# Values estimated by a neural network

Formula & Space group & System & Theory & Remark & Result \\
\hline
thortveitite-type Sc$_{2}$Si$_{2}$O$_{7}$(110) covered by CuAu(101) & - & - & ML-r2SCAN+rVV10 & this method failed a lab check & interfacial work of separation 0.7 J/m² \\
V$_{3}$Cr$_{13}$ & Amm2, orthorhombic & - & ML-r2SCAN & - & E$_{form}$ 0.0 eV/atom \\
Co2Mo3N5 & Pm & (100) surface & ML-r2SCAN+rVV10 & - & surface energy γ 2.4 J/m² \\
PtTe$_{2}$(0001)/AgI(100) & - & - & ML-r2SCAN+rVV10 & this method failed a lab check & interfacial work of separation 0.3 J/m² \\